Compound; Symmetry; Functional; Bulk modulus [GPa]
Lu6MoO12; R-3; ML-r2SCAN; 162